Estimates, from a fitted model

Columns: ML-estimated band gap [electron-volts]; ML-estimated total thermal conductivity [W/(cm K)]; ML-estimated incompressibility [gigapascals]; ML-estimated volume per atom [Å³]; ML-estimated highest phonon frequency [cm⁻¹]
Na$_2$PSe$_3$: 2.65 0.0102 23.1 25 449
FeN$_2$Si: 2.00 0.176 200 10.4 952
Na$_2$W$_{0.34}$Mo$_{0.66}$O$_4$: 4.45 0.0243 51 13.8 923
TiAg$_4$Se$_4$: 1.28 0.00361 40.4 24 297
GaSb$_2$S$_4$: 1.85 0.0118 24.9 25 378
Y$_{0.12}$Al$_{0.88}$N: 4.93 0.054 181 11.1 844
KBr$_{0.3}$N$_{0.7}$O$_3$: 4.14 0.0099 19.1 15.9 1309
Cs1.3Rb0.7ZnGe3S8: 3.28 0.0083 21.2 27 471
Hf$_{0.96}$Zr$_{0.04}$S$_2$: 1.91 0.065 38.3 22 335
RbCu$_{0.02}$Ag$_{1.98}$Sb: 0.86 0.0059 26.3 29 184
Cs$_5$AsS$_4$: 2.83 0.0055 14.4 38 378
GaAgK$_2$N$_2$ (Ibam): 1.67 0.0187 48.9 18.9 678
Tl2HgSiS4: 2.24 0.00407 28.7 25 550
Fe$_4$V$_2$SrSe$_7$O$_{26}$: 2.29 0.0226 52 13.6 922
Cd0.5In2.17Ho0.08Ag0.25Te4: 0.73 0.0077 28.2 34 196
CaGaInO$_4$: 4.07 0.052 136 12.7 677
Cu$_{2.09}$Zn$_{1.06}$Ge$_{0.855}$Si$_{0.095}$Se$_4$: 1.43 0.0262 68 22 338
Rb3Tb2Br9: 4.73 0.0056 14.9 35 192
BeAlAsTe (R3m): 2.31 0.266 70 22 517
BiAg$_3$S$_3$: 1.57 0.00284 32.2 22 306
Mn$_{0.8}$Ti$_{0.2}$Cl$_3$: 2.06 0.0115 14.5 25 410
Sb$_2$S$_{0.74}$Se$_{2.26}$: 1.23 0.0086 28.9 26 274
CuSb$_{0.79}$Bi$_{0.21}$S$_2$: 1.22 0.0090 49.1 21 340
K6Ta1.05Nb2.95S22: 1.94 0.0107 19.0 25 514